Properties predicted by machine learning.

Formula & Space group & Functional & VB1–VB2 splitting [eV] \\
\hline
Cs₄KAgO₂S & P4/mmm, tetragonal & ML-r2SCAN+rVV10 & 0.003 \\
C₁₅H₁₀CdO₆ & P2/c, monoclinic & ML-r2SCAN+rVV10 & 0.006 \\
Na₂ZrSeO₆ & Fm-3m, cubic & ML-r2SCAN meta-GGA & 0.000 \\
CsRbK₂I₄ & P2/m, monoclinic & ML-r2SCAN+rVV10 & 0.001 \\
SrBi₂ReO₆ & R3, rhombohedral & ML-r2SCAN meta-GGA & 0.244 \\
Ba₃YIrO₆ & R-3c, rhombohedral & ML-r2SCAN meta-GGA & 0.001 \\
BaZnC₈N₁₂ & Pc, monoclinic & ML-r2SCAN meta-GGA & 0.000 \\
SrCaH4 & Pnma & ML-r2SCAN meta-GGA & 0.019 \\
K₂NaNb₂POsO₁₁ & Pc, monoclinic & ML-r2SCAN meta-GGA & 0.040 \\
C12H8Cl2N4Pt & P21/c & ML-r2SCAN+rVV10 & 0.001 \\
KLa₂Ti₂NbO₁₀ & P-1, triclinic & ML-r2SCAN meta-GGA & 0.008 \\
Cs₂Cu₃(As₂O₇)₂ & Cmc2₁, orthorhombic & ML-r2SCAN meta-GGA & 0.001 \\
Li4BaB2N4 & P-1 & ML-r2SCAN meta-GGA & 0.070 \\
KTlPbS₂ & C2/m, monoclinic & ML-r2SCAN+rVV10 & 0.561 \\
C₇H₅O₂Br & P2₁, monoclinic & ML-r2SCAN+rVV10 & 0.003 \\
RbNa₇Tl₈O₈ & P4/nmm, tetragonal & ML-r2SCAN+rVV10 & 0.003 \\